Estimated by a model fitted to DFT

[ML-estimated r²SCAN+rVV10] Mo-terminated Mo3Si(001) (A15 structure) covered by Ca(111) (remark: this method has passed no lab check, and failed one on pairs that react): interfacial cleavage energy = 2.21 J/m²
[ML-estimated r²SCAN+rVV10] film of ZrRu(110) [Pm-3m] on YIr2(110) [Fd-3m]: work of separation (WoS) = 4.16 J/m²
[ML-estimated r²SCAN+rVV10] P63/mcm Hf5Si3(10-11) on Fm-3m YH2(111): work of separation (WoS) = 1.93 J/m²
[ML-estimated r²SCAN+rVV10] film of TaSe3(10-1) [P21/m] on CdF2(111) [Fm-3m] (remark: this method failed a lab check: work of separation): work of separation (WoS) = 0.26 J/m²
[ML-estimated r²SCAN+rVV10] film of GeS(100) [Pnma] on LaN(100) [Fm-3m]: work of separation (WoS) = 0.94 J/m²
[ML-estimated r²SCAN+rVV10] Fm-3m NiSi2(111) on Fm-3m Al(100): work of separation (WoS) = 1.84 J/m²
[ML-estimated r²SCAN+rVV10] film of CoSn2(110) [I4/mcm] on Y2Si2O7(010) [C2/m] (remark: this method failed a lab check: work of separation): work of separation (WoS) = 0.91 J/m²
[ML-estimated r²SCAN+rVV10] film of TiSi(110) [Pnma] on ZrO2(110) [Pca21] (remark: this method failed a lab check: work of separation): work of separation (WoS) = 1.84 J/m²
[ML-estimated r²SCAN+rVV10] Fm-3m YSe(100) on P-3m1 Hf2N2S(01-11) (remark: this method failed a lab check: work of separation): work of separation (WoS) = 0.76 J/m²
[ML-estimated r²SCAN+rVV10] film of GdVO4(110) [I41/amd] on 4H SiC(10-10): work of separation (WoS) = 2.23 J/m²
[ML-estimated r²SCAN+rVV10] film of YbHg(110) [Pm-3m] on SrMg2As2(0001) [P-3m1] (remark: this method failed a lab check: work of separation): work of separation (WoS) = 1.27 J/m²
[ML-estimated r²SCAN+rVV10] film of YPt3(110) [Pm-3m] on ScB2(11-20) [P6/mmm]: work of separation (WoS) = 4.92 J/m²
[ML-estimated r²SCAN+rVV10] film of NiB(010) [Cmcm] on PrHg(110) [Pm-3m]: work of separation (WoS) = 2.38 J/m²
[ML-estimated r²SCAN+rVV10] film of NdCd(111) [Pm-3m] on SrPd5(11-21) [P6/mmm]: work of separation (WoS) = 3.31 J/m²
[ML-estimated r²SCAN+rVV10] film of SrTl(110) [Pm-3m] on NaHoS2(0001) [R-3m] (remark: this method failed a lab check: work of separation): work of separation (WoS) = 0.86 J/m²
[ML-estimated r²SCAN+rVV10] I-4 ZnAl2Se4(100) on I4/mmm Sr4As2O(001): work of separation (WoS) = 0.38 J/m²